Estimates, from a fitted model

compound | ML-estimated static dielectric constant
BaPt(CO3)3: 6.6
platinum(IV) bromide: 5.5
Zn0.4Hg0.6S: 14.5
Ca2LaNbO6: 30.5
Ni2Se3O8: 7.6
Sr2Ca0.96Zn0.04WO6: 18.2
Fe4Sr6Si6Au3O27: 10.6
GaMn2TaO6 [No. 146]: 20.0
fluorine: 2.82
SrVAgO4: 11.5
AgBiMo0.9Ti0.1WO8: 30.7
Sr3LaTa5Al2O20: 29.9
S0.92I0.08F6: 3.31
Na2CuV4O3.6S8.4: 9.6
K6Cu3B4O12: 6.1
Ba1.88Sr0.12CuGe2O7: 9.2
neodymium sulfide iodide: 11.5
Ba1.8Sr0.2YNbCe0.016O6.032: 43.0
La0.375Y0.125Sr0.45Ca0.05FeO3: 33.3
Cu2PS4: 9.0
Zn0.8Cr2Hg0.2Se4: 12.1
Ca0.07Sr0.93MnO3: 56
HoBiO3 [No. 62]: 35.7
CaCuAs2Se7: 14.9